Estimated by a model fitted to DFT

{"formula": "Ni5Ge3(100)/Mg2NF(001) stack", "xc": "ML-estimated r2SCAN+rVV10", "remark": "this method failed a lab check: work of separation", "W_sep [J/m²]": 1.6}
{"formula": "NbTe4(100)/BP(110) stack", "xc": "ML-estimated r2SCAN+rVV10", "remark": "this method failed a lab check: work of separation", "W_sep [J/m²]": 0.4}
{"formula": "LaSn3(100)/LaSb(100) stack", "xc": "ML-estimated r2SCAN+rVV10", "W_sep [J/m²]": 1.4}
{"formula": "LaGaO3(100) (orthorhombic perovskite structure) covered by Zr(0001)", "xc": "ML-estimated r2SCAN+rVV10", "remark": "this method failed a lab check: a work of adhesion's change between two substrates", "W_sep [J/m²]": 3.2}
{"formula": "P63mc Ru7B3(10-10) on I4/mmm Gd2BiO2(101)", "xc": "ML-estimated r2SCAN+rVV10", "W_sep [J/m²]": 2.4}
{"formula": "P21/m In6S7(100) on I4/mmm Dy2O2Te(103)", "xc": "ML-estimated r2SCAN+rVV10", "W_sep [J/m²]": 0.9}
{"formula": "R-3m MgCN2(01-12) on P42/mnm GeO2(110)", "xc": "ML-estimated r2SCAN+rVV10", "W_sep [J/m²]": 0.7}
{"formula": "ScN(001) (rock salt structure) covered by Ag(111)", "xc": "ML-estimated r2SCAN+rVV10", "remark": "this method failed its lab check", "W_sep [J/m²]": 1}